Au(001) on GeO2(0001) (quartz structure) by ML-r2SCAN+rVV10 with HSE06 band edges => electron barrier 0.61 eV
Pb(001)–Ta3N5(110) (pseudobrookite structure) interface by ML-r2SCAN+rVV10 with HSE06 band edges => electron barrier 0.28 eV
Na(110)–ZrO2(101) (tetragonal zirconia structure) interface by ML-r2SCAN+rVV10 with HSE06 band edges => electron barrier 0.57 eV
W(110)–LaGaO3(120) (orthorhombic perovskite structure) interface by ML-r2SCAN+rVV10 with HSE06 band edges => electron barrier 1.99 eV
Al3Sc(111) on SnO2(101) (rutile structure) by ML-r2SCAN+rVV10 with HSE06 band edges => electron barrier -0.39 eV
Mg(0001) on TiO2(001) (anatase structure) by ML-r2SCAN+rVV10 with HSE06 band edges => electron barrier -0.06 eV
Ni(111)–PbF2(110) (fluorite structure) interface by ML-r2SCAN+rVV10 with HSE06 band edges => electron barrier 2.43 eV
Ba(110)–ScPO4(100) (zircon structure) interface by ML-r2SCAN+rVV10 with HSE06 band edges => electron barrier 1.07 eV
K(110) on Sr-ended SrHfO3(010) (orthorhombic perovskite structure) by ML-r2SCAN+rVV10 with HSE06 band edges => electron barrier 1.70 eV
Au(001)–B2O3(01−11) (trigonal boria structure) interface by ML-r2SCAN+rVV10 with HSE06 band edges => electron barrier 3.67 eV
W(110)–LaAlO3(10−14) (rhombohedral perovskite structure) interface by ML-r2SCAN+rVV10 with HSE06 band edges => electron barrier 1.35 eV
Cd(0001)–BaO(001) (rock salt structure) interface by ML-r2SCAN+rVV10 with HSE06 band edges => electron barrier 1.43 eV
Pd(001)–Li-ended LiAlO2(101) (γ-LiAlO2 structure) interface by ML-r2SCAN+rVV10 with HSE06 band edges => electron barrier 3.20 eV
Cu3Au(111)–LiYF4(112) (scheelite structure) interface by ML-r2SCAN+rVV10 with HSE06 band edges => electron barrier 4.36 eV
Pd(001)–KCl(110) (rock salt structure) interface by ML-r2SCAN+rVV10 with HSE06 band edges => electron barrier 2.85 eV
Fe(110) on ZrO2(001) (baddeleyite structure) by ML-r2SCAN+rVV10 with HSE06 band edges => electron barrier 1.22 eV